Surrogate-model predictions

4H-SiC, F–S complex (F_i–S_Si)
functional: ML-HSE06
binding energy (positive if they attract) (S_Si(0) + F_i(-1) → S_Si–F_i(-1)): 0.76 eV

HfO2 in Pca2_1, No. 29, Sc–Mn complex (Sc_Hf–Mn_Hf)
functional: ML-predicted HSE06
binding energy (positive if they attract) (Mn_Hf(+1) + Sc_Hf(-1) → Mn_Hf–Sc_Hf(0)): 0.28 eV

monoclinic Ga2O3, P–Ge complex (P_O–Ge_Ga)
functional: estimated HSE06
binding energy (positive if they attract) (Ge_Ga(+1) + P_O(+5) → Ge_Ga–P_O(+6)): -1.51 eV

hafnon (HfSiO4), vacancy–In complex (v_O–In_Hf)
functional: surrogate HSE06
binding energy (positive if they attract) (Fermi level at the conduction band's bottom): -0.28 eV

rock-salt MgO, Sc–Ga complex (Sc_Mg–Ga_Mg)
functional: estimated HSE06
binding energy (positive if they attract) (Fermi level at the valence band's top): -0.41 eV

BN in F-43m, O on N's site next to Ti on B's site
functional: ML-predicted HSE06
binding energy (positive if they attract) (Fermi level at the conduction band's bottom): 2.56 eV

alpha-quartz SiO2, Li–F complex (Li_i–F_O)
functional: ML-predicted HSE06
binding energy (positive if they attract) (Fermi level at mid-gap): -0.82 eV

2H-WSe2 in P6_3/mmc, No. 194, vacancy–Ca complex (v_W–Ca_W)
functional: ML-HSE06
binding energy (positive if they attract) (Ca_W(0) + v_W(0) → Ca_W–v_W(0)): 2.46 eV

ordered Hf0.5Zr0.5O2 in Pc, No. 7, Fe–B complex (Fe_i–B_Hf), an ordered alloy
functional: estimated HSE06
binding energy (positive if they attract) (B_Hf(0) + Fe_i(+3) → B_Hf–Fe_i(+3)): 2.41 eV

zinc-blende GaP in F-43m, No. 216, S–In complex (S_P–In_Ga)
functional: surrogate HSE06
binding energy (positive if they attract) (In_Ga(0) + S_P(+1) → In_Ga–S_P(+1)): 0.1 eV

α-Al2O3 in R-3c, No. 167, Zn–Fe complex (Zn_Al–Fe_Al)
functional: estimated HSE06
binding energy (positive if they attract) (Fe_Al(-2) + Zn_Al(-1) → Fe_Al–Zn_Al(-3)): -0.78 eV

wurtzite AlN, N–K complex (N_Al–K_Al)
functional: ML-predicted HSE06
binding energy (positive if they attract) (between neutral defects): 3.57 eV

cassiterite (SnO2), Ti–Ga complex (Ti_Sn–Ga_Sn)
functional: estimated HSE06
binding energy (positive if they attract) (between neutral defects): 0.34 eV

rutile GeO2 in P42/mnm, Ca on Ge's site next to interstitial Cl
functional: ML-HSE06
binding energy (positive if they attract) (Ca_Ge(+1) + Cl_i(+1) → Ca_Ge–Cl_i(+2)): 1.18 eV

monoclinic ZrO2 in P2_1/c, No. 14, N–In complex (N_i–In_Zr)
functional: ML-HSE06
binding energy (positive if they attract) (In_Zr(-1) + N_i(-2) → In_Zr–N_i(-3)): -0.27 eV

wurtzite ZnO in P6_3mc, No. 186, N–F complex (N_i–F_i)
functional: surrogate HSE06
binding energy (positive if they attract) (between neutral defects): 1.95 eV

c-In2O3, Li–N complex (Li_i–N_O)
functional: ML-estimated HSE06
binding energy (positive if they attract) (N_O(+2) + Li_i(+1) → N_O–Li_i(+3)): -0.54 eV

β-Si3N4, Mn–Li complex (Mn_i–Li_Si)
functional: ML-predicted HSE06
binding energy (positive if they attract) (between neutral defects): 6.3 eV

zinc-blende SiGe in F-43m, interstitial Ni next to interstitial Si, an ordered alloy
functional: ML-estimated HSE06
binding energy (positive if they attract) (Ni_i(0) + Si_i(0) → Ni_i–Si_i(0)): 0.66 eV

zircon-type ZrSiO4, vacancy–Sc complex (v_Zr–Sc_Zr)
functional: ML-estimated HSE06
binding energy (positive if they attract) (Sc_Zr(-1) + v_Zr(+1) → Sc_Zr–v_Zr(0)): 0.38 eV

cubic Y2O3 in Ia-3, N on O's site next to interstitial F
functional: ML-predicted HSE06
binding energy (positive if they attract) (N_O(+1) + F_i(-1) → N_O–F_i(0)): 1.48 eV

InGaZnO4 in P2/m, Al on Zn's site next to Lu on Zn's site, an ordered alloy
functional: ML-predicted HSE06
binding energy (positive if they attract) (Fermi level at mid-gap): -0.25 eV

rutile (TiO2), Na–Mo complex (Na_Ti–Mo_Ti)
functional: ML-estimated HSE06
binding energy (positive if they attract) (Fermi level at mid-gap): 0.49 eV

diamond cubic Si in Fd-3m, Ru on Si's site next to interstitial Cl
functional: ML-HSE06
binding energy (positive if they attract) (Fermi level at mid-gap): 0.83 eV